At the ML-DFT (r2SCAN) level, amorphous Si18.5Y10.6Ta5.1O65.8 (remark: a learned potential made the glass) shows a predicted E_g including tail states of 4.18 eV.